Properties predicted by machine learning for known or invented materials (not calculations).

ML-r2SCAN with HSE06's shift gives amorphous Al oxynitride with 23% N (remark: a learned potential made the glass; this method failed a lab check) a predicted optical band gap Eg from the Tauc plot of 4.7 eV.
ML-PBEsol predicts that Sr2BiS3 in I4/mmm has an incompressibility of 52 GPa.
ML-RPBE gives a (211)-oriented Ba2Ge surface in I4/mmm a DFT (RPBE) adsorption energy for H* of -0.2 eV.
an ML model of the study of adsorption in HSE06 (starting from r2SCAN's structures) predicts that the (010) surface of SmAcBe2O5 in Cc has a DFT-HSE06 adsorption energy of atomic hydrogen of 0.6 eV.
ML-r2SCAN gives RaSnO3 in R-3m a hole effective mass mh* of 2.6 m_e.
ML-r2SCAN+rVV10 with HSE06 band edges gives rhombohedral perovskite-type lanthanum aluminate (11−20) with a Cu3Au(111) overlayer a φBn of 1.7 eV.
an ML model of a dielectric-dependent hybrid+SOC gives β-(AlxGa1−x)2O3 (x = 0.25)/β-Al1.25In0.5Ga0.25O3 on β-Al0.75Ga1.25O3(−201) (remark: this method failed a lab check) a barrier height for electrons going from the first layer to the second layer of 0.2 eV.
ML-HSE06 gives a substitutional oxygen impurity at the bismuth site (O_Bi) in Bi2TeSe2 in R3m (remark: further charges may be stable) an acceptor ionization energy (0/-1) of 0.4 eV.
ML-r2SCAN predicts that a neutral silver monovacancy (V_Ag) in Mg5AgSn4 in P4/mmm (Ag-rich) has a defect formation energy of 0.3 eV.
ML-r2SCAN predicts that Ra2GdOsO6 in Fm-3m has a shear modulus μ of 78 GPa.
ML-r2SCAN predicts that Ti2IrSn3 in P63/mmc has a plasma energy ħω_p of 2.2 eV.
ML-r2SCAN on a learned potential's paths gives migration of the phosphorus vacancy in La2Mn12P7 in P-6 (path: the easiest) a migration barrier of 1.1 eV.
ML-r2SCAN predicts that germanium disulfide in I-42d has a r2SCAN electronic dielectric constant of 5.3.
ML-r2SCAN predicts that Co22Fe33Mo31Y14 amorphous alloy (remark: a learned potential made the glass) has a formation energy E_f of 0.2 eV per atom.
ML-r2SCAN+rVV10 predicts that Ba2Sb4SiS10 in Immm has an incompressibility of 31 GPa.
ML-r2SCAN predicts that B27Co57Fe16 amorphous alloy (remark: a learned potential made the glass) has a formation energy E_f of 0.0 eV per atom.
ML-r2SCAN gives a-Sb34Se49Te17 (remark: a learned potential made the glass) a zero-frequency dielectric constant of 33.
ML-r2SCAN gives CuZr2O5 in P3m1 a hole effective mass mh* of 6 m_e.
ML-r2SCAN+rVV10 with HSE06 band edges predicts that monoclinic yttrium niobate (010) contacted by CsCl-type HoMg(100) (remark: this method failed a lab check; 4f levels left out) has a φBn of 0.6 eV.
ML-r2SCAN+rVV10 with HSE06 band edges gives the orthorhombic Rb2PtS2(011)/α-CaF2(110) interface, fit 2 a barrier height for holes going from the film to the substrate of 5.2 eV.
ML-r2SCAN gives CaMg3Ni2I8 in P-1 a shear modulus μ of 7 GPa.
ML-r2SCAN+rVV10, quasi-harmonic to first order gives nitrogen in R-3m a direction-averaged linear expansion coefficient αL(300 K) computed with the r2SCAN functional of 33 ppm/K.
ML-r2SCAN gives Sr5As2S2 in Cmcm a CBM effective mass of 0.3 m_e.
ML-r2SCAN+rVV10 gives a-TeO2-Nb2O5-SiO2 (31.8 mol% SiO2 and 17.6 mol% Nb2O5, balance TeO2) (remark: a learned potential made the glass) a Young modulus of 57 GPa.